Estimates from a network trained on simulations for real and hypothetical materials (not first-principles results):

With ML-HSE06, we obtain for monoclinic AlF$_{40}$Ni$_{8}$Y$_{7}$ [P2] an electronic zero-frequency reflectivity R(0) of 0.0367.
With ML-HSE06, we obtain for triclinic Ag$_{2}$CuN$_{4}$O$_{12}$ [P-1] an electronic zero-frequency reflectivity R(0) of 0.0639.
With ML-HSE06, we obtain for triclinic Ca$_{2}$O$_{8}$Se$_{3}$ [P-1] an electronic zero-frequency reflectivity R(0) of 0.071.
With ML-HSE06, we obtain for monoclinic AsInS [Cm] an electronic zero-frequency reflectivity R(0) of 0.263.
With ML-HSE06, we obtain for monoclinic Ge$_{2}$O$_{6}$Te [C2/c] an electronic zero-frequency reflectivity R(0) of 0.095.
Calculations on cubic ordered AlSb$_{0.75}$As$_{0.25}$ [P-43m] with ML-r2SCAN and r2SCAN+rVV10 yield an electronic zero-frequency reflectivity R(0) of 0.266.
Calculations on tetragonal AgLi$_{2}$S$_{4}$Sb [I-4] with ML-r2SCAN yield an electronic zero-frequency reflectivity R(0) of 0.157.
Calculations on Ba4PtO6 [R-3c] with ML-HSE06 yield an electronic zero-frequency reflectivity R(0) of 0.122.
With ML-r2SCAN+U and HSE06, we obtain for orthorhombic NaO$_{3}$Te [Pnma] an electronic zero-frequency reflectivity R(0) of 0.111.
Calculations on monoclinic Ca$_{2}$CoNiO$_{12}$Si$_{4}$ [C2] with ML-HSE06 yield an electronic zero-frequency reflectivity R(0) of 0.074.
With ML-r2SCAN, we obtain for rhombohedral GaMg$_{2}$O$_{6}$Ta [R3] an electronic zero-frequency reflectivity R(0) of 0.110.
Calculations on CaZr4O8 [P-1] with ML-HSE06 yield an electronic zero-frequency reflectivity R(0) of 0.141.
Calculations on monoclinic O$_{6}$TiY$_{2}$Zn [P2$_{1}$/c] with ML-r2SCAN+U and HSE06 yield an electronic zero-frequency reflectivity R(0) of 0.128.
Calculations on ZnMn(PO4)2 [C2/m] with ML-r2SCAN+U and HSE06 yield an electronic zero-frequency reflectivity R(0) of 0.106.
With ML-HSE06, we obtain for double perovskite AlCa$_{2}$NbO$_{6}$ an electronic zero-frequency reflectivity R(0) of 0.112.
Calculations on Ba3P2O6 [I4/mmm] with ML-r2SCAN+U and HSE06 yield an electronic zero-frequency reflectivity R(0) of 0.092.
Calculations on monoclinic As$_{2}$Ba$_{4}$CeO$_{12}$Ru [P2$_{1}$] with ML-HSE06 yield an electronic zero-frequency reflectivity R(0) of 0.116.
Calculations on orthorhombic Ag$_{6}$Nb$_{12}$O$_{36}$PtSn [Pmn2$_{1}$] with ML-r2SCAN yield an electronic zero-frequency reflectivity R(0) of 0.183.
Calculations on orthorhombic IrLiO$_{10}$Se$_{4}$ [Pnc2] with ML-r2SCAN+U and HSE06 yield an electronic zero-frequency reflectivity R(0) of 0.114.
With ML-r2SCAN, we obtain for SrCa(O2)2 [P-1] an electronic zero-frequency reflectivity R(0) of 0.075.
Calculations on rhombohedral Cs$_{2}$Rb$_{3}$Rh$_{3}$S$_{7}$ [R3m] with ML-r2SCAN and r2SCAN+rVV10 yield an electronic zero-frequency reflectivity R(0) of 0.179.
Calculations on tetragonal AlBLi$_{2}$O$_{4}$ [I-4] with ML-HSE06 yield an electronic zero-frequency reflectivity R(0) of 0.0568.
With ML-HSE06, we obtain for monoclinic Ba$_{2}$CaRa$_{3}$Te$_{6}$ [C2/m] an electronic zero-frequency reflectivity R(0) of 0.156.
With ML-HSE06, we obtain for SrPd(BO3)2 [R-3m] an electronic zero-frequency reflectivity R(0) of 0.126.
Calculations on orthorhombic CdCo$_{3}$O$_{4}$ [Pca2$_{1}$] with ML-HSE06 yield an electronic zero-frequency reflectivity R(0) of 0.126.
Calculations on orthorhombic CaHMnO$_{5}$V [P2$_{1}$2$_{1}$2$_{1}$] with ML-HSE06 yield an electronic zero-frequency reflectivity R(0) of 0.124.
With ML-r2SCAN, we obtain for monoclinic tribarium tungstate [P2$_{1}$/c] an electronic zero-frequency reflectivity R(0) of 0.118.
With ML-HSE06, we obtain for monoclinic O$_{8}$Ra$_{2}$Ru$_{3}$ [C2/m] an electronic zero-frequency reflectivity R(0) of 0.158.
Calculations on orthorhombic Nb$_{2}$O$_{8}$W [Pmn2$_{1}$] with ML-HSE06 yield an electronic zero-frequency reflectivity R(0) of 0.123.
Calculations on monoclinic Ac$_{2}$C$_{2}$F$_{3}$LiN$_{4}$ [C2/c] with ML-HSE06 yield an electronic zero-frequency reflectivity R(0) of 0.085.
Calculations on monoclinic Co(NO$_{3}$)$_{2}$·2H$_{2}$O [P2$_{1}$/c] with ML-HSE06 yield an electronic zero-frequency reflectivity R(0) of 0.0545.
With ML-HSE06, we obtain for Ca9Mg3Sn2Se12S4 [C2] an electronic zero-frequency reflectivity R(0) of 0.154.